ML estimates (not first-principles results)

Calculations on Nd12MgMn3Zn2S24 [Cm] (300 K) with ML-r2SCAN+rVV10 yield a κ_L (isotopically pure) of 1.18 W/m·K.

Calculations on Cr5Fe2Mo2(001) surface [I4/mmm] with ML-RPBE yield a RPBE ΔE_ads(*H) of -0.51 eV.